Crystal & Space group & Theory & Hole effective mass along [001] [mₑ] \\
\hline
BrCl$_{4}$GaSn & C2/m & ML-r²SCAN+rVV10 & 1.68 \\
B$_{7}$ClMn$_{3}$O$_{13}$ & R3c & ML-r²SCAN+U & 13.8 \\
O$_{3}$Rb$_{3}$SeV & R3c & ML-r²SCAN+rVV10 & 11.5 \\
MgMnO$_{24}$Sr$_{7}$Ti$_{7}$ & R3m & ML-r²SCAN+U & 2.22 \\
N$_{8}$Si$_{6}$Sr & Imm2 & ML-DFT-r2SCAN & 2.49 \\
Sr16Ni15OsO48 & Cm & ML-r²SCAN+U & 8.2 \\
Ca$_{3}$O$_{24}$P$_{6}$V$_{4}$ & P2$_{1}$ & ML-r²SCAN+U & 14.9 \\
Bi$_{2}$F$_{8}$Zr & C2/m & ML-DFT-r2SCAN & 1.38 \\
Cs$_{4}$F$_{11}$TiTl & P2$_{1}$/c & ML-DFT-r2SCAN & 30 \\
CuH$_{6}$O$_{5}$Se$_{4}$ & Pmn2$_{1}$ & ML-r²SCAN+rVV10 & 4.1 \\
B$_{6}$O$_{18}$Sr$_{7}$Ti & R-3 & ML-DFT-r2SCAN & 9.8 \\
CdCsLiO$_{2}$ & C2/m & ML-DFT-r2SCAN & 2.71 \\
Al$_{2}$Mg$_{3}$S$_{6}$ & R3 & ML-r²SCAN+rVV10 & 2.42 \\
Rb3Bi(AsO4)2 & P-3m1 & ML-DFT-r2SCAN & 2.72 \\
Ag$_{2}$HgSe$_{16}$Sn$_{5}$Zr$_{2}$ & P2$_{1}$/c & ML-r²SCAN+rVV10 & 2.13 \\
Lu2TiUO8 & I-4m2 & ML-r²SCAN+U & 3.8 \\
AlKTe$_{2}$ & I4/mcm & ML-r²SCAN+rVV10 & 1.30 \\
Al$_{2}$PbS$_{2}$Se$_{2}$ & Cccm & ML-r²SCAN+rVV10 & 0.75 \\
F$_{5}$FeTl$_{2}$ & Cmcm & ML-DFT-r2SCAN & 1.73 \\
Ag$_{3}$Cs$_{4}$I$_{18}$Np$_{2}$PaRb$_{2}$ & P-3m1 & ML-r²SCAN+U+rVV10 & 9.7 \\
C10H10Cl2ZnN2S2 & Fdd2 & ML-r²SCAN+rVV10 & 4.4 \\
RuMo2Se2S4 & P3m1 & ML-r²SCAN+rVV10 & 3.2 \\
SbSe$_{12}$SiY$_{4}$ & C2 & ML-r²SCAN+rVV10 & 3.9 \\
AgAs$_{2}$S$_{2}$ScSe$_{2}$Te & R3m & ML-r²SCAN+rVV10 & 0.83 \\